melt-quenched amorphous Sr₀.₅₂Si₀.₃₆Al₀.₁₂Ox | ML-r2SCAN meta-GGA (remark: a learned potential made the glass) | static dielectric constant ε0: 10
amorphous Si65Sr24B11 oxynitride with 47% N | ML-r2SCAN meta-GGA (remark: a learned potential made the glass) | static dielectric constant ε0: 8
amorphous Hf35Ge33Zr32 oxide | ML-r2SCAN meta-GGA (remark: a learned potential made the glass) | static dielectric constant ε0: 16
amorphous Bi59W41 oxide | ML-r2SCAN meta-GGA (remark: a learned potential made the glass) | static dielectric constant ε0: 20
amorphous Si44N50O6 at 2.877 g/cm³ | ML-r2SCAN meta-GGA (remark: a learned potential made the glass) | static dielectric constant ε0: 8
melt-quenched amorphous Si₀.₉₂La₀.₀₅Ta₀.₀₃Ox | ML-r2SCAN meta-GGA (remark: a learned potential made the glass) | static dielectric constant ε0: 4.6
melt-quenched amorphous La₀.₈₃Si₀.₁₄Ta₀.₀₃Ox | ML-r2SCAN meta-GGA (remark: a learned potential made the glass) | static dielectric constant ε0: 24
amorphous Al69Si21Sr10 oxide | ML-r2SCAN meta-GGA (remark: a learned potential made the glass) | static dielectric constant ε0: 8
melt-quenched amorphous Si₀.₇K₀.₂Na₀.₁Ox | ML-r2SCAN meta-GGA (remark: a learned potential made the glass) | static dielectric constant ε0: 5.4
melt-quenched amorphous Zn₀.₆₈Si₀.₂₂Al₀.₀₇Ga₀.₀₃Ox | ML-r2SCAN meta-GGA (remark: a learned potential made the glass) | static dielectric constant ε0: 10
amorphous Ga52Ir39Sn9 oxide | ML-r2SCAN meta-GGA (remark: a learned potential made the glass) | static dielectric constant ε0: 13
amorphous Sn50Ca29P21 oxide | ML-r2SCAN meta-GGA (remark: a learned potential made the glass) | static dielectric constant ε0: 12
amorphous In62Hf27Zn11 oxide | ML-r2SCAN meta-GGA (remark: a learned potential made the glass) | static dielectric constant ε0: 17
melt-quenched amorphous In₀.₅₇Zn₀.₃₈Mg₀.₀₅Ox | ML-r2SCAN meta-GGA (remark: a learned potential made the glass) | static dielectric constant ε0: 15
melt-quenched amorphous La₀.₅Nb₀.₃₉Zr₀.₁₁Ox | ML-r2SCAN meta-GGA (remark: a learned potential made the glass) | static dielectric constant ε0: 23
melt-quenched amorphous Ti₀.₄₄Ta₀.₂₇Ge₀.₂₁Nb₀.₀₈Ox | ML-r2SCAN meta-GGA (remark: a learned potential made the glass) | static dielectric constant ε0: 18
melt-quenched amorphous Te₀.₃₈W₀.₃₃In₀.₂₉Ox | ML-r2SCAN meta-GGA (remark: a learned potential made the glass) | static dielectric constant ε0: 15
melt-quenched amorphous In₀.₇₄Al₀.₁₄Si₀.₁₂Ox | ML-r2SCAN meta-GGA (remark: a learned potential made the glass) | static dielectric constant ε0: 14
melt-quenched amorphous Si₀.₅Al₀.₄₂Na₀.₀₈Ox | ML-r2SCAN meta-GGA (remark: a learned potential made the glass) | static dielectric constant ε0: 5.6
melt-quenched amorphous HfGeZrOx (Hf:Ge:Zr = 57:25:18) | ML-r2SCAN meta-GGA (remark: a learned potential made the glass) | static dielectric constant ε0: 16
melt-quenched amorphous Si₀.₅₂Al₀.₄₆P₀.₀₂Ox | ML-r2SCAN meta-GGA (remark: a learned potential made the glass) | static dielectric constant ε0: 5.3
melt-quenched amorphous BiBScOx (Bi:B:Sc = 38:34:28) | ML-r2SCAN meta-GGA (remark: a learned potential made the glass) | static dielectric constant ε0: 18
amorphous Co52Ge48 oxide | ML-r2SCAN meta-GGA (remark: a learned potential made the glass) | static dielectric constant ε0: 10
melt-quenched amorphous P₀.₄₂Y₀.₂₆Zr₀.₂₂Ga₀.₁Ox | ML-r2SCAN meta-GGA (remark: a learned potential made the glass) | static dielectric constant ε0: 11